According to ML-r2SCAN, a (001)-oriented surface of lanthanum zinc silicide (La₈Zn₂Si) in #12 has a work function φ of 2.83 eV.

At the ML-r2SCAN level, a (100)-oriented surface of Li-Pd-Cu compound Li₄PdCu in #225 shows a work function φ of 2.94 eV.

According to ML-r2SCAN+rVV10, a (111)-oriented surface of lutetium aluminum oxide (Lu₃AlO) in #221 has a work function φ of 3.98 eV.

According to ML-r2SCAN+rVV10, a (110)-oriented surface of bismuth iodide (BiI₂) in #139 has a work function φ of 4.65 eV.